ML estimates for real and hypothetical materials.

Within ML-DFT-r2SCAN, the (100) surface plane of SrIr3Ga (No. 119) is found to have a γ_surf of 1.54 J m⁻².

Within ML-r²SCAN+rVV10, the (010) surface plane of Ho2Te2S (No. 71) is found to have a γ_surf of 0.51 J m⁻².